A fitted model's guesses for materials that may not exist (not first-principles results).

Y18ScAg2Sn4Au15 (space group P-4m2); ML-DFT-r2SCAN; estimated band gap: 0.00 eV